## interface between NbAu2 and AlGaAs2(110)
ML-r²SCAN results
interface energy: 1.1 J/m²

## TiSn6O8 (I-4), Ti and Sn on each other's sites, charge: 0
ML-r²SCAN results
energy to exchange two nearby atoms: 2.1 eV

## bilayer La2GeI2
ML-r²SCAN+rVV10 results
remark: this method failed a lab check
work of separation: 0.20 J/m²

## crystalline NiC/ZrO2, interfacial oxygen 2 nm⁻²
ML-r²SCAN results
remark: a learned potential made the glass; this method failed a lab check
effective work function: 4.2 eV

## WYN3 (#15), gallium substituting for tungsten (Ga_{W})
an ML model of the study of a defect (r²SCAN, against HSE06's band edges) results
remark: further charges may be stable
defect's formation energy in mid-gap, under the growth that favours it: 4.1 eV

## interface between TaB and GaP(100)
ML-r²SCAN results
interface energy: 1.7 J/m²

## Ho10Sc15Sb8As12S5 (C2)
ML-HSE06 results
remark: 4f levels left out
estimated band gap: 0.0 eV

## amorphous PInGeOx (P:In:Ge = 49:32:19)
ML-r²SCAN+rVV10 results
remark: a learned potential made the glass
density: 4.0 g/cm³

## AuMgGe3 (#107)
ML-r²SCAN results
energy of formation: 0.0 eV per atom

## ordered Ca0.25Sr0.75O (#221)
ML-r²SCAN+rVV10 results
bulk modulus: 101 GPa

## β-Al0.75In0.25GaO3/β-AlGaO3 heterostructure, (001) orientation, at the in-plane lattice constant of β-Al0.5In0.25Ga1.25O3
an ML model of a dielectric-dependent hybrid with spin–orbit coupling results
remark: this method failed a lab check
electron barrier from the first layer into the second: 0.4 eV

## C7H7N2NdO8 (P-1)
ML-r²SCAN results
mean electron mass: 7 electron masses

## GaAu5Sb6 (C2/m)
ML-r²SCAN results
estimated band gap: 0.0 eV

## triclinic magnesium pyrovanadate
ML-G0W0 with spin-orbit coupling results
estimated band gap: 5.0 eV

## monolayer PdS2 on NbC(100)
ML-r²SCAN+rVV10 results
unrelaxed work of separation: 1.0 J/m²

## YFeWO6 (Pc)
ML-r²SCAN+U results
energy of formation: -2.6 eV per atom